{"formula": "Ag4AlSn", "sg": "Imma", "xc": "ML-DFT-r2SCAN", "smallest principal Drude plasma energy ħω_p [eV]": 5.2}